# ML estimates for possibly hypothetical materials

[ML-r2SCAN+rVV10] N10H22SrO2 in C2/c, no. 15: effective mass of electrons = 0.6 m₀
[ML-r2SCAN] Hf6Li12HBr3Cl21 in R3m, no. 160, Li_Hf + Hf_Li antisite pair, charge: 0: defect formation energy E_form of a closely spaced antisite pair = 2.3 eV
[an ML model of the study of adsorption in HSE06+D4 (starting from r2SCAN's structures)] Au10Zn3Sc3Y3 in Pnma, no. 62, (001) surface plane: CO adsorption energy (HSE06+D4) = -1.2 eV
[ML-r2SCAN] LaTe/ZnO (0001) metal-semiconductor junction: interfacial energy per unit area (γ_int) = -1.8 J/m²
[ML-HSE06] ZnAlAsSe in R3m, N on Se's site (remark: further charges may be stable): (0/−) level relative to the valence band maximum = 0.1 eV
[ML-HSE06] amorphous Si-Mg-O-N (cation ratio Si:Mg = 67:33, N/(N+O) = 0.18) (remark: a learned potential made the glass): predicted gap with tail states = 4.6 eV
[ML-PBEsol] Ti2AlSi2 in R32, (01-12) surface: surface energy σ = 1.8 J/m²
[ML-r2SCAN] Al5MnTaSi in P4/mmm, no. 123 (remark: without LO-TO splitting): highest Γ-point phonon frequency = 428 cm⁻¹